Estimates for ideal, clean interfaces

B2 TbMg(110)/tetragonal Pd4Se(100) by ML-r2SCAN+rVV10 -> separation work 3.8 J/m2
tetragonal Ta2B(001)/orthorhombic PdS2(001) by ML-r2SCAN+rVV10 (remark: this method failed a lab check: work of separation) -> separation work 2.8 J/m2
Pm-3m PaIr3(100) on Fm-3m TbAs(100) by ML-r2SCAN+rVV10 -> separation work 3.6 J/m2
face-centered cubic Ni(111)/hexagonal Li3As(10-11) by ML-r2SCAN+rVV10 (remark: this method failed a lab check: work of separation) -> separation work 1.7 J/m2
α-Ta(100)/fcc Cu(110) by ML-r2SCAN+rVV10 -> separation work 4 J/m2
Fm-3m LaMg3(110) on Cmc21 Rb2S3(100) by ML-r2SCAN+rVV10 (remark: this method failed a lab check: work of separation) -> separation work 1.8 J/m2
monoclinic GdNbO4(010)/tetragonal Rb2HgO2(110) by ML-r2SCAN+rVV10 -> separation work 0.6 J/m2
Fd-3m HfMo2(111) on Im-3m Li(110) by ML-r2SCAN+rVV10 -> separation work 2.5 J/m2
cubic MgPd(111)/cubic TiRu(100) by ML-r2SCAN+rVV10 -> separation work 3.6 J/m2
rhombohedral PdCoO2(0001)/tetragonal AcOCl(001) by ML-r2SCAN+rVV10 (remark: this method failed a lab check: work of separation) -> separation work 1.2 J/m2
bcc Li(110)/hexagonal Ru(10-11) by ML-r2SCAN+rVV10 -> separation work 2.7 J/m2
cubic MgPd(110)/hexagonal NaO(10-10) by ML-r2SCAN+rVV10 (remark: this method failed a lab check: work of separation) -> separation work 1.3 J/m2
I4/m Ta4N5(100) on I4/mmm In(101) by ML-r2SCAN+rVV10 -> separation work 1.6 J/m2
tetragonal W5Si3(110)/rhombohedral KLaTe2(10-14) by ML-r2SCAN+rVV10 (remark: this method failed a lab check: work of separation) -> separation work 1.1 J/m2
orthorhombic TiSi(210)/hexagonal YCu5(10-10) by ML-r2SCAN+rVV10 -> separation work 2.6 J/m2
P42/mnm MoO2(001) on I4/mcm Nb5Ge3(110) by ML-r2SCAN+rVV10 -> separation work 3.3 J/m2